Formula & Functional & Remark & Result \\
\hline
Ga$_{73}$Ge$_{15}$Si$_{12}$ glass & ML-hybrid DFT (HSE06) & a learned potential made the glass & predicted band gap excluding tail states 1.9 eV \\
amorphous As55Sr26Al19 oxide & ML-DFT (r2SCAN) & a learned potential made the glass & predicted band gap (tail states included) 3.6 eV \\
amorphous As$_{16}$Te$_{51}$Se$_{33}$ & ML-r2SCAN+D3 & a learned potential made the glass & predicted band gap excluding tail states 1.1 eV \\
amorphous Ge$_{10}$As$_{15}$Te$_{56}$Se$_{19}$ & ML-hybrid DFT (HSE06) & a learned potential made the glass & predicted band gap excluding tail states 1.5 eV \\